# Learned estimates of DFT results for possibly hypothetical materials

CdBeSi₂P₄ [I-4] by ML-GW (G₀W₀@r²SCAN) -> predicted band gap 2.2 eV
In₄LiP₃TeS [Imm2] by ML-r²SCAN+rVV10 (remark: without LO-TO splitting) -> top zone-centre optical mode 399 cm-1
Sc₂Cu₂Ba₃O₅Te₂ [I4/mmm] by ML-r²SCAN -> effective mass (holes) 0.8 m_0
W₂ScC₃ [P6₃/mmc] by ML-r²SCAN -> shear modulus 197 GPa